Approximate values from a learned model

Formula	Symmetry	Case	Theory	Remark	Result
NdTaCuO5	P21	(011) surface, from the bulk band edges	ML-HSE06	4f levels left out	ionisation energy 6.78 eV
GaBP2	I-42d	(110) surface	ML-r2SCAN+rVV10	-	E_surf 1.38 J/m2